According to ML-r2SCAN with HSE06 band edges, P on Si's site in Ca3SiO5 (space group P4/ncc) (remark: further charges may be stable) has a (+/0) donor level above the valence band of 4.7 eV.

According to ML-DD-RSH-CAM, an O vacancy (V(O)) in C4O2N10 (space group P21/c) (remark: further charges may be stable) has a (+/0) donor level above the valence band of 1.2 eV.

According to ML-r2SCAN+rVV10 with HSE06 band edges, Sn replacing In (Sn(In)) in InSbS3 (space group Pnma) (remark: further charges may be stable) has a (+/0) donor level above the valence band of 1.6 eV.

According to ML-HSE06, Si on P's site in SrGe2P2 (space group P42mc) (remark: further charges may be stable) has a (+/0) donor level above the valence band of 0.2 eV.

According to ML-r2SCAN+rVV10 with HSE06 band edges, Dy replacing Sr (Dy(Sr)) in GaSr2CAs (space group P21/m) (remark: further charges may be stable; 4f levels left out) has a (+/0) donor level above the valence band of 0.9 eV.

According to ML-HSE06, an O vacancy (V(O)) in FeAcIO6 (space group P312) (remark: further charges may be stable) has a (+/0) donor level above the valence band of 0.8 eV.

At the ML-r2SCAN with HSE06 band edges level, a Ho atom occupying a Cu lattice site in monoclinic CuBSeS (space group Cc) (remark: further charges may be stable; 4f levels left out) shows a (+/0) donor level above the valence band of 1.6 eV.

At the ML-DD-RSH-CAM level, interstitial H in BaCu4O5 (space group Pmma) (remark: further charges may be stable) shows a (+/0) donor level above the valence band of 2.2 eV.

At the ML-HSE06 level, a S interstitial (S(i)) in AgNa2PS4 (space group I-4) (remark: further charges may be stable) shows a (+/0) donor level above the valence band of 0.3 eV.

According to ML-r2SCAN with HSE06 band edges, a Ge interstitial (Ge(i)) in SnIr2Nb2Ge (space group Pm) (remark: further charges may be stable) has a (+/0) donor level above the valence band of 1.0 eV.

According to ML-HSE06, Sb replacing N (Sb(N)) in Fe2Ca2N3 (space group C2/m) (remark: further charges may be stable) has a (+/0) donor level above the valence band of 0.4 eV.

At the ML-r2SCAN+rVV10 with HSE06 band edges level, a Se vacancy (V(Se)) in TlSiSe3 (space group P-31m) (remark: further charges may be stable) shows a (+/0) donor level above the valence band of 0.5 eV.

At the ML-HSE06 level, a La interstitial (La(i)) in La6Al4O15 (space group R3) (remark: further charges may be stable) shows a (+/0) donor level above the valence band of 5.0 eV.

According to ML-r2SCAN with HSE06 band edges, Se vacancy in Ba4LiScFe6Se3S12 (space group Cmcm) (remark: further charges may be stable) has a (+/0) donor level above the valence band of 1.2 eV.

At the ML-HSE06 level, La on Ba's site in BaO (space group Fm-3m) (remark: further charges may be stable) shows a (+/0) donor level above the valence band of 3.4 eV.

At the ML-r2SCAN with HSE06 band edges level, C on O's site in BaAl4Sb2O12 (space group I4/m) (remark: further charges may be stable) shows a (+/0) donor level above the valence band of 3.0 eV.

At the ML-HSE06 level, Al on Cd's site in ZnCdTeSe (space group R3m) (remark: further charges may be stable) shows a (+/0) donor level above the valence band of 1.5 eV.

According to ML-HSE06, a Sr vacancy (V(Sr)) in Cu3SrO4 (space group Cmmm) (remark: further charges may be stable) has a (+/0) donor level above the valence band of 0.2 eV.

At the ML-HSE06 level, Zr replacing La (Zr(La)) in SnCuLa3Se7 (space group P63) (remark: further charges may be stable) shows a (+/0) donor level above the valence band of 1.7 eV.

According to ML-HSE06, an As-on-Bi antisite defect (As(Bi)) in AlBiAs2 (space group P-4m2) (remark: further charges may be stable) has a (+/0) donor level above the valence band of 0.1 eV.

At the ML-r2SCAN with HSE06 band edges level, Pd replacing Mg (Pd(Mg)) in MgSe (magnesium selenide) (space group Fm-3m) (remark: further charges may be stable) shows a (+/0) donor level above the valence band of 0.5 eV.

According to ML-HSE06, a La-on-Al antisite defect (La(Al)) in Al3LaTe6 (space group Cc) (remark: further charges may be stable) has a (+/0) donor level above the valence band of 0.3 eV.

At the ML-HSE06 level, O vacancy in KNa4NbO5 (space group P-1) (remark: further charges may be stable) shows a (+/0) donor level above the valence band of 3.4 eV.

At the ML-r2SCAN with HSE06 band edges level, Li replacing Ca (Li(Ca)) in SnPtCa2O6 (space group P21/c) (remark: further charges may be stable) shows a (+/0) donor level above the valence band of 0.3 eV.